C22H36N4O12 [C2/c] (calculated at 300 K) was studied in ML-DFT-r2SCAN, where its κL (isotopically pure) equals 1.4 W m-1 K-1.
Within ML-DFT-r2SCAN, BiBaH6OF9 [P4_122] is found to have an electron effective mass of 3 m_e.
Within ML-DFT-r2SCAN, F and Bi on each other's sites in BiIn2O3F3 [P2/c] (charge: 0) is found to have a formation energy of a close antisite pair of 4.8 eV.
CrNi24Zn5O30 [C2/m] was studied in ML-r2SCAN+U, where its hole mass equals 8 m_e.
The (010) surface of ZnAlO5P [Pnma] (from the bulk band edges) was studied in ML-DFT-HSE06, where its E_vac − E_VBM equals 9.0 eV.
Within ML-r2SCAN+rVV10, P4/mbm Nb3B2(100) on top of Pnma Ca3SiO(100) (remark: this method failed a lab check) is found to have a work of separation of 2.0 J/m^2.
Within ML-r2SCAN+U, CuMnO2 [P-1] is found to have a B0 of 122 GPa.
Within ML-r2SCAN+rVV10, I4_1/a AgTcO4(001) on top of C2/c BiVO4(010) (remark: this method failed a lab check) is found to have a work of separation of 0.9 J/m^2.
an amorphous SiO2/HfO2 stack with an oxide layer whose cations are 75% barium and 25% aluminum was studied in ML-DFT-r2SCAN (remark: a learned potential made the glass; this method failed a lab check; the HfO2 is largely crystalline), where its ΔVth equals -1.08 V.
Within ML-DFT-r2SCAN, the (105) surface of Hf2ZrO6 [I41/amd] is found to have an E_vac − E_VBM of 7.2 eV.
Sc5Pd4Au [P4/mmm] was studied in ML-DFT-r2SCAN, where its free-carrier plasma frequency equals 6.0 eV.
Within an ML model of a dielectric-dependent hybrid + SOC, the interface of β-Al0.75In0.25GaO3 with β-Al1.5Ga0.5O3 grown on β-Al1.5In0.25Ga0.25O3(010) (remark: this method failed a lab check) is found to have a valence band step from β-Al1.5Ga0.5O3 to β-Al0.75In0.25GaO3 of 0.2 eV.
MgSm2Na2Se5 [Fm-3m] was studied in ML-B3LYP (remark: without LO-TO splitting), where its maximum zone-center phonon frequency (no LO-TO splitting) equals 229 cm-1.
GaInPdSr [C2] was studied in ML-DFT-r2SCAN, where its free-carrier plasma frequency equals 4.2 eV.
The (0001) surface of Sn3AlSbI8Cl4 [P-3] was studied in ML-DFT-r2SCAN, where its surface energy equals 0.0 J/m^2.
Si22H16Bi2N6O8 [P-1] was studied in ML-r2SCAN+rVV10, where its electron effective mass equals 1.6 m_e.